Estimates, from a fitted model

# ML-estimated melting point T_m [kelvin]
Co2Ni3Se2 | 1086
CeCo2Sn | 1489
Rb6Sm2SeCl16 | 869
LuBr3 | 1227
Zr3Ge2 (P4/mbm, No. 127) | 2490
PrK2Cl5 | 918
IrF4 | 594
YOI | 1705
Ru2Sn3I18 | 518
NaGa | 739
MnCuSn | 1012
La3SnF3 | 1544
LaNi | 1138
Hf3Si | 2324
Cs4HgI6 | 730
Na3LaBr6 | 822
CsPd | 802
Mo5SO16 | 933
Na2CuO2 | 1250
TiCo2S | 1635
Na3GaSe3 | 963
Sr5Al2Ge2Pt6O24 | 1573
Al3Nb2 | 1934
Cs9BiS6 | 945